Estimates, from a fitted model

Columns: ML-estimated enthalpy of formation [eV/atom]; ML-estimated Debye temperature [kelvins]; ML-estimated melting point [K]; ML-estimated thermal conductivity [W/(m K)]
La₃Fe = -0.03 141 891 1.78
SmCoO₂.₉₅₂₂S₀.₀₂₉₈ = -2.61 466 1988 3.71
Mo3O8 = -1.94 363 1143 5.8
CsSn₁₃ = -0.11 166 575 15.0
SrFe2S4 = -1.07 258 1238 2.69
CaCeO₃ = -3.56 452 2220 4.51
Y2ZnH4O4 = -2.03 430 1144 2.34
Rb₂GeBr₆ = -1.34 133 746 0.58